# Properties predicted by machine learning for known or invented materials (not simulated directly)

Calculations on Ga and Zn on each other's sites in La2Zn6Ga3 [P-62m] (charge: 0) with ML-r2SCAN yield an energy cost of swapping two nearby atoms of 0.04 eV.

With ML-r2SCAN, we obtain for the (Si_Sn + Sn_Si) defect complex in orthorhombic SnSiO4 [Cmmm, no. 65] (charge: 0) an energy cost of swapping two nearby atoms of 0.31 eV.

Calculations on the (Cu_Ge + Ge_Cu) defect complex in cubic CuSrGe [P2_13, no. 198] (charge: 0) with ML-r2SCAN yield an energy cost of swapping two nearby atoms of 1.08 eV.

Calculations on the (Cu_Hg + Hg_Cu) defect complex in tetragonal HgCu2GeS4 [I-42m, no. 121] (charge: 0) with ML-r2SCAN yield an energy cost of swapping two nearby atoms of 0.31 eV.

With ML-r2SCAN, we obtain for the (Pd_Ti + Ti_Pd) defect complex in monoclinic Pd11Ti4Ta8Sc22 [P2_1/m, no. 11] (charge: 0) an energy cost of swapping two nearby atoms of 0.39 eV.

With ML-r2SCAN, we obtain for one silicon and one vanadium atom with their lattice sites swapped in cubic trivanadium silicide (V3Si) [Pm-3n, no. 223] (charge: 0) an energy cost of swapping two nearby atoms of 1.30 eV.

With ML-r2SCAN, we obtain for the (Zr_Mo + Mo_Zr) defect complex in monoclinic zirconium(IV) molybdate (ZrMo2O8) [C2/c, no. 15] (charge: 0) an energy cost of swapping two nearby atoms of 2.95 eV.

With ML-r2SCAN, we obtain for Mn and Sn on each other's sites in SrMn4Sn2 [I4/mcm] (charge: 0) an energy cost of swapping two nearby atoms of 1.62 eV.

With ML-r2SCAN, we obtain for the (Au_In + In_Au) defect complex in monoclinic In2Au2Ca [P2_1/m, no. 11] (charge: 0) an energy cost of swapping two nearby atoms of 0.53 eV.

Calculations on the (N_O + O_N) defect complex in monoclinic VON [P2_1/c, no. 14] (charge: 0) with ML-r2SCAN yield an energy cost of swapping two nearby atoms of 0.79 eV.

With ML-r2SCAN, we obtain for Zr and Ba on each other's sites in Ba8Zr7WO24 [Pm-3m] (charge: 0) an energy cost of swapping two nearby atoms of 4.38 eV.

With ML-r2SCAN+rVV10, we obtain for the (Ge_Te + Te_Ge) defect complex in monoclinic Na2Ge8Te2S7 [C2, no. 5] (charge: 0) an energy cost of swapping two nearby atoms of 1.67 eV.

Calculations on the (Sc_Pt + Pt_Sc) defect complex in monoclinic PtSc2Y2Ba3O10 [C2/m, no. 12] (charge: 0) with ML-r2SCAN yield an energy cost of swapping two nearby atoms of 2.01 eV.

Calculations on Ca and Ge on each other's sites in Ca3GeO [Pnma] (charge: 0) with ML-r2SCAN yield an energy cost of swapping two nearby atoms of 8.18 eV.

With ML-r2SCAN, we obtain for Sc and K on each other's sites in KSc3F10 [Pmma] (charge: 0) an energy cost of swapping two nearby atoms of 2.64 eV.

Calculations on the (Ho_Po + Po_Ho) defect complex in rock-salt holmium polonide (charge: 0) with ML-r2SCAN yield an energy cost of swapping two nearby atoms of 4.57 eV.